ML estimates for real and hypothetical materials (not first-principles results).

formula & symmetry & system & functional & remark & result \\
\hline
Li2Cr2Co4Ni13Rh3 & Cm & - & ML-r²SCAN & - & interband ε2 (0.5 eV) 112 \\
Li-Sc-In compound Li2ScIn2 & R-3m, rhombohedral & - & ML-r²SCAN & - & plasmonic quality −ε1/ε2 at 633 nm 0.1 \\
S12H19BiCl2O2 & P-1, triclinic & - & ML-r²SCAN + spin-orbit coupling & - & valence spin splitting 0.0 meV \\
Pb6LaO7Cl & Cmcm, orthorhombic & - & ML-r²SCAN+rVV10 shifted to the HSE06 gap & - & refractive index at 589 nm (along c) 2.4 \\
Hf3InC2 & P63/mmc & - & ML-r²SCAN & - & resistivity times mean free path along worst axis 80 ×10⁻¹⁶ Ω m² \\
Nb32Ge15C & Cm, monoclinic & - & ML-r²SCAN & - & interband ε2 (1.25 eV) 36 \\
Zn-Ga-Al compound Zn6Ga5Al & Imm2, orthorhombic & - & ML-r²SCAN & - & hydrostatic bulk modulus 70 GPa \\
Ir (001) on a MoN (0001) substrate & - & - & ML-r²SCAN+rVV10 & this method failed a lab check & work of adhesion (at most twice the metal's surface energy) 3.9 J/m² \\
Ag2BeSiSe4 & I-4, tetragonal & Se-on-Ag antisite & ML-HSE & further charges may be stable & transition level below conduction band (0/-1) 1.4 eV \\
radium gold fluoride (RaAu2F12) & P-4m2, tetragonal & - & ML-r²SCAN & - & volume 17 Å³/atom \\
Y-Pd-Ga compound Y3Pd4Ga4 & Immm, orthorhombic & - & ML-r²SCAN & - & bulk over shear modulus 4.8 \\
CuPd(110) on Ti-ended CaTiO3(010) (orthorhombic perovskite structure) & - & - & ML-r²SCAN+rVV10 & this method failed a lab check & work of adhesion (at most twice the metal's surface energy) 1.3 J/m² \\
In6MoO12 & R-3 & - & ML-r²SCAN & - & refractive index 2.3 \\
Ra2UO2(PO4)2 & P-1, triclinic & at 300 K & ML-r²SCAN & - & frequency below which heat is carried (50%) 31 cm-1 \\
Ag2RuGeO5 & I4/mmm & - & ML-r²SCAN & - & net magnetic moment 0.00 μB/atom \\
CaAg2In2 & I4/mmm & - & ML-r²SCAN & - & transverse sound speed 1.4 km/s \\
Er3Ni2Cu2Sb4 & P-3m1 & - & ML-r²SCAN & - & cohesive energy with spin-orbit coupling 4.3 eV/atom \\
Hf-Pd-Al compound Hf3PdAl2 & P4/mmm, tetragonal & - & ML-r²SCAN & - & absorption of a small sphere in water (700 to 1350 nm) 4.7 μm²/μm³ \\
Pt-Au-Al compound PtAu2Al6 & P-3m1, trigonal & - & ML-r²SCAN & - & density 7.9 g/cm³ \\
rhenium beryllium boride (Re2BeB3) & P3m1, trigonal & - & ML-r²SCAN & - & magnon bandwidth 271 meV \\
AcNbON2 & P1, triclinic & - & ML-r²SCAN & - & hole density of states mass 2.4 m_e \\
manganese rhodium silicide (MnRhSi2) & Cmcm, orthorhombic & - & ML-r²SCAN & - & volume 13 Å³/atom \\
RhCu2C & Pmmn & - & ML-r²SCAN & - & reflectance (633 nm) 54 % \\
Ca-Y-Ir-Ru compound Ca3Y2IrRu & P321, trigonal & - & ML-r²SCAN & - & colour CIELAB (L*) 76 \\